1. NiAl(110) coating on Ta₂O₅(111) (B-type pentoxide structure): ML-r2SCAN+rVV10 (remark: this method failed a lab check) ideal work of separation (W_sep) 0.91 J/m2
2. Li3OsO4 in P-1: ML-DFT (r2SCAN) estimated band gap 1.33 eV
3. GdSi2 on AlN(0001): ML-r2SCAN with HSE06 band edges (remark: this method failed a lab check; 4f levels left out) electron Schottky barrier 2.10 eV
4. SrCaMgSbP(130) surface in C222₁, orthorhombic, from the bulk band edges: ML-hybrid DFT (HSE06) valence band maximum below the vacuum level 3.65 eV
5. TiSi₂(010) [Cmcm]/Li₃Sb(100) [Fm3̄m] interface: ML-r2SCAN+rVV10 with HSE06 band edges (remark: this method failed a lab check) electron Schottky barrier 0.70 eV
6. NbSn2 on GaN(10-10): ML-r2SCAN with HSE06 band edges (remark: this method failed a lab check) electron Schottky barrier 0.87 eV
7. glassy Si₀.₇₈P₀.₁₈Al₀.₀₄Ox: ML-r2SCAN+rVV10 (remark: a learned potential made the glass) mass density 2.27 g/cm^3
8. Ta2VSe4 in C2/m, (11-3) surface: ML-BEEF-vdW, on RPBE's structures H adsorption energy (BEEF-vdW) 0.09 eV
9. Mg₂Pt₃Ge(202̄1) surface in P6₃/mmc, hexagonal: ML-DFT (r2SCAN) vacuum work function 4.33 eV
10. Fm-3m Cs2TeBr6(100) on P4mm BaTiO3(100): ML-r2SCAN+rVV10 with HSE06 band edges valence band offset (Cs₂TeBr₆ relative to BaTiO₃) 0.90 eV
11. ZnAg₃(101̄2) surface in P6₃/mmc, hexagonal: ML-DFT (r2SCAN) vacuum work function 4.31 eV
12. La3Mn2N6 in I4/mmm: ML-DFT (r2SCAN) B0 153 GPa